Surrogate-model predictions

ML-r2SCAN+rVV10 gives P-4m2 HgCdTe2(001) [zincblende (100)] on F-43m ScPdSb(110) a work per unit area to separate the interface into two free surfaces of 1.1 J m-2.
ML-r2SCAN+rVV10 predicts that the cubic Fe(100)/trigonal Sm2O2Se(01-11) interface (remark: this method failed a lab check: work of separation) has a work per unit area to separate the interface into two free surfaces of 1.7 J m-2.
ML-r2SCAN+rVV10 gives the cubic HoMg(110)/cubic AlSb(110) interface (remark: this method failed a lab check: work of separation) a work per unit area to separate the interface into two free surfaces of 1.7 J m-2.
ML-r2SCAN+rVV10 predicts that P6/mmm YGa2(10-11) on Fm-3m AgBr(110) (remark: this method failed a lab check: work of separation) has a work per unit area to separate the interface into two free surfaces of 1.4 J m-2.